Machine-learning estimates, not calculations

estimated r²SCAN+rVV10 gives Cmcm Nb2B3(010) on Pnma SrZnO2(100) (remark: this method failed a lab check: work of separation) an ideal work of separation (W_sep) of 1.9 J m-2.